Estimates, from a fitted model

ML-estimated bulk modulus [GPa]:
Co₄EuP₄Rb | 60
NRu₃ | 286
Co₂K₃LiS₆ | 25.2
Cu1.28Ni0.72O | 123
SnS₁.₃Se₀.₇ | 31.9
C₉K₆N₁₅Pr | 30.5
Ti₀.₃₇Ta₀.₆₃C | 309
Ba₂O₇Sb₂ | 131